Estimates, from a fitted model

For each compound: ML-estimated band gap [eV]; ML-estimated thermal conductivity [W/(m K)]; ML-estimated atomic volume [Å³]; ML-estimated rigidity modulus [GPa]
KSnAuS$_{2.88}$O$_{0.12}$ 2.3, 0.63, 27, 9.5
FeSiP$_2$ 0.56, 14, 15.0, 81
RbNb$_3$SeBr$_7$ 0.9, 0.9, 27, 13.6
Mg$_{1.2}$Fe$_{1.8}$O$_4$ 2.0, 9, 10.6, 70
Li$_{0.04}$Ag$_{0.96}$AlSe$_2$ 2.6, 0.72, 24, 17.3
Cs$_6$Si$_2$Se$_7$ 2.9, 0.58, 38, 6.6
Na$_4$PbSe$_3$ 1.9, 1.1, 26, 15.2
K2VSiO5 2.3, 2.2, 14.4, 33.5
Al$_2$GeO$_5$ 7.1, 8, 10.7, 92
Be$_{0.5}$Zn$_{0.5}$O 5.2, 20, 9.2, 83
K$_2$In$_2$Sn$_3$Se$_{10}$ 1.9, 0.8, 30, 10.3
Li$_2$PSe$_3$ 2.7, 1.6, 21, 16.7
Gd$_4$TiSe$_{3.85}$S$_{0.15}$O$_4$ 0.36, 1.5, 19.5, 37.9
LiAg$_3$GeTe$_4$ 0.77, 0.47, 29, 10.2
Rb3YBr6 (P21/c) 5.2, 0.64, 39, 6.4
CuBi(SnS3)2 1.0, 0.9, 22, 22.3